Properties predicted by machine learning for known or invented materials:

KNaSi4H2O10 (No. 2) by ML-r2SCAN -> electronic dielectric constant 2.26
Sr8SiGe3Se16 (No. 4) by ML-r2SCAN -> ε_elec from r2SCAN 5.76
TaAsO4 (No. 2) by ML-HSE06 -> electronic dielectric constant 4.24
LiTaW2ON4 (No. 188) by ML-r2SCAN -> ε_elec from r2SCAN 11.5
lanthanum yttrium oxide (No. 62) by ML-r2SCAN -> electronic dielectric constant 4.25
BaGe2B2Sb2O11 (No. 5) by ML-r2SCAN -> ε_elec from r2SCAN 3.47
barium thiosilicate (No. 11) by ML-r2SCAN -> ε_elec from r2SCAN 4.36
Ca2HgTe3 (No. 9) by ML-HSE06 -> electronic dielectric constant 5.54
Mg3Sn3Sb2At12 (No. 56) by ML-r2SCAN -> ε_elec from r2SCAN 7.43
MgZn3TeS3 (No. 156) by ML-r2SCAN and r2SCAN+rVV10 -> electronic dielectric constant 5.54
Np4Al3VPt4O24 (No. 102) by ML-HSE06, on the structure from r2SCAN -> electronic dielectric constant 5.77
potassium difluorophosphate (No. 62) by ML-HSE06 -> electronic dielectric constant 1.96
CrSnSbO6 (No. 163) by ML-r2SCAN+U and HSE06 -> electronic dielectric constant 4.26
SrMn5Si6O20 (P-1) by ML-r2SCAN+U and HSE06 -> electronic dielectric constant 3.35
Ca3V2O9(O2) (No. 12) by ML-HSE06 -> electronic dielectric constant 2.95
Cu2FeAlO5 (P1) by ML-HSE06 -> electronic dielectric constant 4.67
SrCrTeO6 (No. 163) by ML-HSE06 -> electronic dielectric constant 3.65
scandium oxyorthosilicate (No. 15) by ML-HSE06 -> electronic dielectric constant 3.32
Na2MoO4 (Fd-3m) by ML-r2SCAN -> ε_elec from r2SCAN 2.84
Yb2Ge2O7 (Fd-3m) by ML-r2SCAN -> ε_elec from r2SCAN 4.35
Al3VO4·8H2O (No. 1) by ML-HSE06 -> electronic dielectric constant 2.47
Ba4GaRuO8 (Pca21) by ML-HSE06 -> electronic dielectric constant 4.28
YAl3C3 (No. 162) by ML-r2SCAN -> ε_elec from r2SCAN 10.2
Fr3NaZn8In4Te16 (I-42m) by ML-r2SCAN -> ε_elec from r2SCAN 7.20
C5H6N2O4 (No. 15) by ML-r2SCAN -> electronic dielectric constant 2.75
Ag2TlGaS4 (I-4) by ML-r2SCAN -> ε_elec from r2SCAN 8.1
Ag4(SeO4)I2 (No. 33) by ML-r2SCAN -> electronic dielectric constant 5.06
GaPa3N6 (No. 36) by ML-r2SCANh -> electronic dielectric constant 8.4
Sr3ZnPtO6 (No. 167) by ML-HSE06 -> electronic dielectric constant 4.07
Ce3CuAsS7 (P63) by ML-r2SCAN -> electronic dielectric constant 7.79
CdZnSSe (No. 24) by ML-HSE06 -> electronic dielectric constant 5.65
Sr2MgPN (No. 123) by ML-HSE06 -> electronic dielectric constant 7.56